Surrogate-model predictions

Te(10$\bar{1}$0) covered by AgIn$_{5}$Se$_{8}$(001) by surrogate r²SCAN+rVV10 => work of separation 0.26 J/m²